All values below are estimates from a machine-learned model of what the named method would give, not calculations or measurements. Some random noise has been added.

Within surrogate r2SCAN, the best-site segregation energy (interface minus semiconductor interior) for one Nb atom in an interstitial position at the interface that Ge(001) forms with CaAg (relaxed from COD 1509163) (remark: an idealized interface) comes to about -2.40 eV.
Property: segregation energy per dopant atom; system: the Pd_i defect located at the SiGe(110)/NiSi (MnP type) boundary (remark: an idealized interface); surrogate r2SCAN value: -1.9 eV.
The value we adopt for the surrogate r2SCAN dopant segregation energy (best interface site relative to the semiconductor interior, negative if the interface is preferred) of N on a host lattice site at the Si(001) face beneath a layer of Cr (bcc) (remark: an idealized interface) is -1.9 eV.
Turning to an interface between Pt3In and Si(110) containing interstitial Cu (remark: an idealized interface), the surrogate r2SCAN energy of segregation (dopant at the optimal interface site minus dopant in the semiconductor) amounts to -1.44 eV.
Checked the surrogate r2SCAN segregation energy (minimum dopant energy over interface sites minus its energy within the semiconductor) for the Mn interstitial located at the Ge(111)/TiSi boundary (remark: an idealized interface) and got -3.1 eV.
Here the segregation energy (energy change on moving the dopant from inside the semiconductor to its most stable interface site) for an interstitial B atom in the interfacial region of Zr3Si2/Ge(111) (remark: an idealized interface) is given by surrogate r2SCAN as -3.4 eV.
The surrogate r2SCAN prediction for the bulk-to-interface transfer energy (dopant energy at the best interface site minus that in the semiconductor) of the YRh2/Si(001) interface with a single Te atom replacing Si (remark: an idealized interface) is -1.95 eV.
Here the dopant segregation energy for Hf at an interstitial site at the plane of contact between V5Si3 and SiGe(001) (remark: an idealized interface) is given by surrogate r2SCAN as -3.1 eV.
